Estimated by a model fitted to DFT

InGaZnO4 in P2/m, nearest-neighbour configuration of Zn on the In sublattice and the Hf_Ga substitutional defect, an ordered alloy by estimated HSE06 -> Fermi-level-dependent binding energy at the conduction band's bottom 0.44 eV
wurtzite gallium mononitride in P6<sub>3</sub>mc, complex formed by a Mg dopant on a Ga site and a vanadium interstitial by ML-estimated HSE06 hybrid DFT -> E<sub>b</sub> (positive means attraction) for Fermi level at the valence band maximum 1.79 eV
beta-Ga2O3 in C2/m, F on O's site next to interstitial Cl by estimated HSE06 (remark: shallow levels aren't counted) -> transition level for +2/+1 relative to the VBM 2.27 eV
rhombohedral LaAlO3 in R-3c, complex of a Mg atom occupying an Al site and interstitial Cl by estimated HSE06 (remark: shallow levels aren't counted) -> ε(+3/+2) referenced to the valence band edge 0 eV